Estimates, from a fitted model

Columns: ML-estimated Debye temperature Θ_D [K]; ML-estimated bulk modulus [gigapascals]; ML-estimated thermal expansion coefficient [10⁻⁶/K]
Mn$_{7}$Hf$_{3}$, 354 149 13
V$_{0.83}$Nb$_{0.17}$, 340 165 8
Mn$_{2.15}$Co$_{4.8}$Ni$_{0.2}$B$_{2}$, 491 214 11
CoOs2 (space group P63/mmc), 452 334 6.9
Eu$_{2}$Mn$_{2}$NiAs$_{2}$O$_{2}$, 247 65 16
Mo5PAl2, 441 229 8
MnPd2Si, 263 152 14
Mo$_{2}$GeC, 433 237 7.6
Cs$_{2}$V$_{9}$Te$_{11}$, 171 29.9 18
V$_{0.2}$Ta$_{0.8}$ (space group #229), 256 182 7.2
Al$_{3}$Re$_{7}$, 394 282 6.7
Na$_{4}$Zn$_{4}$AgGaSe$_{8}$, 221 36.3 18
LaNi$_{2}$Au (space group #225), 215 104 12
Mg$_{0.95}$Pb$_{0.05}$, 342 36.7 25
PrSc$_{0.855}$In$_{0.095}$Se, 244 66 13
AlNbTi, 399 133 9
GaAsTe$_{2}$, 210 37.6 17
GdCdGa, 276 71 14
CsPd$_{2}$Se$_{2}$, 135 26.2 30
KGeRbSe$_{3}$, 152 15.0 29
CuGaSe, 240 55 13
Ta$_{2}$ZrMo, 259 172 6.7
Ce2Re3Sn5, 228 112 11
SbAsPt, 326 178 8
Co$_{3}$NdS$_{4}$, 352 93 13
YbNiAu4, 191 139 14
ScSAg$_{2}$, 243 91 18
La0.96Ce0.04RhGe3, 299 99 13
LaNiGe3, 305 96 14
TmCoGe, 332 120 12
ScBiPt, 234 120 10
TlSb$_{2}$, 133 32.7 17